Estimates, from a fitted model

# ML-estimated heat conductivity [W/(m K)]; ML-estimated Debye temperature Θ_D [kelvins]; ML-estimated modulus of rigidity [GPa]; ML-estimated Young modulus [GPa]
Cd2SiS4 | 1.60 250 19 52
SrSb | 1.82 210 20 51
ZnGe0.95Si0.05P2 | 23.7 430 52 131
CoSe0.08S1.92 (Pa-3) | 7.1 450 60 151
Be2CaNaB2O6H | 3.00 590 42 105
HfCdO3 | 5.3 390 69 182
GeC | 536 740 160 368
In0.5121Ag0.027Nb3Te4 | 1.47 210 35 89